Estimates from a network trained on simulations for known or invented materials (not first-principles results).

1. SbSnF (P3m1): ML-r2SCAN+rVV10 cohesive energy with spin-orbit coupling 3.35 eV/atom
2. O8H20AgBiI5Ir (P-1): ML-r2SCAN+rVV10 cohesive energy with spin-orbit coupling 3.24 eV/atom
3. Hf3Sc4TiSi8 (P4/nmm): ML-r2SCAN cohesive energy with spin-orbit coupling 5.54 eV/atom
4. VZr2Sn4Sb2 (C2): ML-r2SCAN cohesive energy with spin-orbit coupling 4.03 eV/atom
5. GaTi2Se4 (F-43m): ML-r2SCAN+rVV10 cohesive energy with spin-orbit coupling 4.44 eV/atom
6. Ta5Nb5B6Mo2Ru2 (P3m1): ML-r2SCAN cohesive energy with spin-orbit coupling 7.15 eV/atom
7. La5Ce5Nb3Mo2N15 (Pm): ML-r2SCAN cohesive energy with spin-orbit coupling 6.21 eV/atom
8. Cs3ThPu2Se6 (C2/m): ML-r2SCAN+rVV10 cohesive energy with spin-orbit coupling 4.38 eV/atom
9. Na3Sr3Mg2Ag (P4/mmm): ML-r2SCAN cohesive energy with spin-orbit coupling 1.75 eV/atom
10. La4Ga3 (R-3m): ML-r2SCAN cohesive energy with spin-orbit coupling 3.89 eV/atom
11. Mg2HfSnN4 (P2/m): ML-r2SCAN cohesive energy with spin-orbit coupling 4.96 eV/atom
12. KSr7Ca7Cu5Si24Au7 (P3m1): ML-r2SCAN cohesive energy with spin-orbit coupling 4.17 eV/atom
13. YZrCu (C2/m): ML-r2SCAN cohesive energy with spin-orbit coupling 4.65 eV/atom
14. CuHg2S4 (Fd-3m): ML-r2SCAN cohesive energy with spin-orbit coupling 2.50 eV/atom
15. MgBiMo3Se3ClF24 (P1): ML-r2SCAN cohesive energy with spin-orbit coupling 3.86 eV/atom
16. AlZr3Si2S3 (Pmmn): ML-r2SCAN cohesive energy with spin-orbit coupling 5.57 eV/atom
17. Np3In2Si3 (Fmmm): ML-r2SCAN cohesive energy with spin-orbit coupling 4.26 eV/atom
18. GaNi4Sn3Ru4Rh4 (P-1): ML-r2SCAN cohesive energy with spin-orbit coupling 4.85 eV/atom
19. Ac2SbN (P4/nmm): ML-r2SCAN+rVV10 cohesive energy with spin-orbit coupling 5.23 eV/atom
20. Mg2MoPt9 (P4/mmm): ML-r2SCAN cohesive energy with spin-orbit coupling 5.13 eV/atom
21. Ba5PdPt (C2/c): ML-r2SCAN cohesive energy with spin-orbit coupling 3.22 eV/atom
22. Mg2HfSbS5 (Cmc21): ML-r2SCAN+rVV10 cohesive energy with spin-orbit coupling 4.43 eV/atom
23. BaAuF4 (I4/mcm): ML-r2SCAN cohesive energy with spin-orbit coupling 4.08 eV/atom
24. NaLa3TaB3O12 (P4/n): ML-r2SCAN cohesive energy with spin-orbit coupling 6.85 eV/atom
25. TaGa2Ge2 (P42/m): ML-r2SCAN cohesive energy with spin-orbit coupling 4.12 eV/atom
26. Mg7Ga (R-3m): ML-r2SCAN cohesive energy with spin-orbit coupling 1.89 eV/atom
27. Sc5Ga3 (Pnma): ML-r2SCAN cohesive energy with spin-orbit coupling 4.15 eV/atom
28. SrYAgS2Se (Cmcm): ML-r2SCAN+rVV10 cohesive energy with spin-orbit coupling 4.85 eV/atom
29. Mn4H10TeS2Cl4 (Pm): ML-r2SCAN+rVV10 cohesive energy with spin-orbit coupling 2.99 eV/atom
30. ScAgZn3 (Cmcm): ML-r2SCAN cohesive energy with spin-orbit coupling 2.50 eV/atom
31. Zr5Ge2Sn2 (Cmce): ML-r2SCAN cohesive energy with spin-orbit coupling 5.37 eV/atom
32. BiMgS2I (C2/m): ML-r2SCAN cohesive energy with spin-orbit coupling 2.90 eV/atom